Surrogate-model predictions

With ML-r²SCAN+rVV10, we obtain for the hexagonal Ti2AlC(0001)/monoclinic Sr2B2O5(100) interface (remark: this method failed a lab check: work of separation) a work of separation of 1.12 J/m².